Neural-network predictions for possibly hypothetical materials (not first-principles results):

formula & functional & remark & static dielectric constant \\
\hline
a-Ti$_{0.6}$B$_{0.22}$P$_{0.18}$O$_{1.98}$ & ML-r²SCAN & a learned potential made the glass & 14 \\
amorphous lanthanum yttrium oxynitride (Y/(La+Y) = 0.25, N/(N+O) = 0.26) & ML-r²SCAN & a learned potential made the glass & 26 \\
a-Ti$_{0.77}$Pb$_{0.23}$O$_{1.77}$ & ML-r²SCAN & a learned potential made the glass & 31 \\
amorphous silicon lanthanum oxynitride (La/(Si+La) = 0.29, N/(N+O) = 0.69) & ML-r²SCAN & a learned potential made the glass & 14 \\
a-Si$_{0.5}$Al$_{0.5}$O$_{1.75}$ & ML-r²SCAN & a learned potential made the glass & 5.6 \\
amorphous zirconium magnesium tantalum oxynitride (Mg/(Zr+Mg+Ta) = 0.27, Ta/(Zr+Mg+Ta) = 0.16, N/(N+O) = 0.5) & ML-r²SCAN & a learned potential made the glass & 25 \\
amorphous Co54Al46 oxynitride with 45% N & ML-r²SCAN & a learned potential made the glass & 13 \\
amorphous Ta76La24 oxide & ML-r²SCAN & a learned potential made the glass & 20 \\